README: all listed values are machine-learned estimates of what the stated method would give and should not be cited as calculations or measurements. Some random noise has been added.

For the W(110)/α-cristobalite-type SiO2(101) boundary decorated with Cl at a coverage of 3/4 ML (remark: this method failed a lab check: a work of adhesion's change between two substrates), the impurity-modified work of separation expected from ML-estimated r²SCAN+rVV10 is 0.3 J/m^2.
Here the relaxed separation energy per unit area for Pt(111) on corundum-type In2O3(11-20) with 2/3 ML of P trapped beneath the film (remark: not checked against measurements) is given by ML-estimated DFT (r2SCAN) as 0.8 J/m^2.
According to ML-estimated DFT (r2SCAN), the interfacial segregation energy (energy at the preferred interface site, taking the semiconductor interior as zero) for substitutional N on the Ge site at the interface of Ge(001) with an overlayer of a-La2O3 (remark: an idealized interface; a learned potential made the glass) equals -1.5 eV.
The ML-estimated DFT (r2SCAN) result for the relaxed work of separation (cost per unit area of detaching the film, with the impurity on the more favourable face) of Cu(001) deposited over O at a dose of 2.3e14 cm^-2 on VSi-terminated V3Si(001) (remark: not checked against measurements) is about 2.33 J/m^2.
The ML-estimated hybrid DFT (HSE06) data give the binding energy (positive if they attract) (between neutral defects) for carbon on the arsenic site neighboring lanthanum on the aluminum site in zinc blende AlAs (F-43m) as 0.8 eV.
